Estimates, from a fitted model

Columns: ML-estimated Hill shear modulus [GPa]; ML-estimated thermal conductivity [W/(m K)]; ML-estimated θ_D [K]; ML-estimated hardness [HV]; ML-estimated formation energy [eV/at.]
Hf0.8924Sn0.0276Se = 59 3.90 280 460 -1.32
F5Sb = 14.5 2.57 230 150 -2.26
Sc2.64Yb0.36RuC4 = 103 10.7 550 1500 -0.60
Cl4EuNa = 10.0 1.48 200 100 -2.35
BaSr2TeO6 = 47.6 1.53 370 548 -2.64
AgCdInS3 = 15.9 1.09 200 170 -0.60
Cl6Cs2Mn = 6.2 0.73 140 90 -1.69
P63/mmc Nb2AlN = 113 24.1 520 470 -0.85
AsTaO4 = 44.5 2.29 340 550 -2.32
AsIn3Sb2 = 24.3 6.9 220 300 -0.19
P4/mbm VLa2PdI5 = 11.6 0.72 130 150 -1.32
Cmcm AlGeMo = 100 9.2 450 666 -0.30
P63/mmc ZrBeCr = 60 12.1 410 788 -0.14
C5Ru6Zr2 (P4/mbm, tetragonal) = 123 16.6 480 1400 -0.24
K4S17Sb6 = 11.1 1.14 190 78 -0.55
Cr2GeO4 (Fddd, orthorhombic) = 72 3.60 500 1100 -2.05
AlC4SiZr6 = 118 19.2 570 800 -0.96
P63/mmc GeTe0.31Se1.69 = 12.0 1.32 170 200 -0.29
Nb0.75Ti0.25B1.97 = 233 80 910 2800 -0.84
GaS3Tb4 = 51 16.0 310 430 -1.89
Al0.8Co6.27Fe0.05W0.88 = 101 20.1 450 470 -0.10
F (P63/mmc, hexagonal) = 3.49 2.47 160 54 -0.22
Co2GeC = 83 16.9 420 664 -0.04
Lu0.2Zr0.8 = 35.9 16.4 250 150 -0.06
GdSn0.24Ge0.72 = 43.0 6.1 260 360 -0.92
HfN3P = 118 9.0 550 1600 -1.20
Au3F = 20.6 34.6 150 110 -0.30
BaMgSb2Sr (Cmc21, orthorhombic) = 20.6 0.96 210 280 -1.06
C2Fe3Ge = 89 9.2 500 795 0.02
TbAgMgAs2 = 38.0 1.83 280 350 -0.89
GdSn1.52Ge0.48 = 34.9 14.1 230 220 -0.69
W5SiMn2 = 133 12.5 370 1400 -0.09